# A fitted model's guesses for possibly hypothetical materials (not simulated directly)

Task: estimate the ML-r²SCAN+rVV10 result for V8Sr9Ba3S16O12 [C2/m, monoclinic].
Answer: hole mass 8.0 m_e

Task: estimate the ML-r²SCAN result for a neutral O monovacancy (V_O) in Cu2Ca3O5 [Immm, orthorhombic] (oxygen-rich environment).
Answer: formation energy 2.60 eV

Task: estimate the ML-r²SCAN with HSE06's shift result for melt-quenched amorphous Ge8Se32S60 (at.%) (remark: a learned potential made the glass; this method failed a lab check).
Answer: estimated Tauc gap 2.02 eV

Q: What does ML-HSE06 + SOC give for the In0.6875Al0.3125P/Si0.875Ge0.125 interface on a (001) GaAs substrate (remark: this method failed a lab check)?
A: The hole barrier from the first layer into the second is -0.46 eV.

Task: estimate the ML-r²SCAN+rVV10 result for a Pd(111) coating on TaN-terminated ε-Fe2N-type Ta2N(−12−11) (remark: this method failed a lab check).
Answer: work of separation 4.59 J/m²

Q: What does ML-r²SCAN+rVV10 give for melt-quenched amorphous Mg2Se98 (at.%) (remark: a learned potential made the glass)?
A: The density is 4.17 g/cm³.

Q: What does ML-HSE06 give for SnCa2O2Se2 [C2/m, monoclinic]?
A: The estimated band gap is 2.68 eV.

Task: estimate the ML-r²SCAN result for ZrNiF6 [R-3, rhombohedral] (for T = 300 K).
Answer: isotopically pure lattice thermal conductivity 3.7 W/(m K)